Learned estimates of DFT results for materials that may not exist (not simulated directly):

Formula  Space group  Method  Remark  Result
tetragonal Si<sub>3</sub>TeAs<sub>3</sub>PIr<sub>2</sub>  P42<sub>1</sub>2  ML-r2SCAN meta-GGA  -  mean electron effective mass 0.60 m_e
amorphous Si51B26Sr23 oxide  -  ML-r²SCAN+rVV10  a learned potential made the glass  formation energy -2.97 eV/atom
monoclinic K<sub>4</sub>Al<sub>4</sub>FeTe<sub>9</sub>  P2<sub>1</sub>/m  ML-r²SCAN+rVV10, without spin-orbit coupling, over all directions  -  mean electron effective mass 11.0 m_e
Sb(0001) contact to WSSe monolayer (Se side down)  -  ML-r²SCAN+rVV10  -  unrelaxed work of separation 0.25 J/m²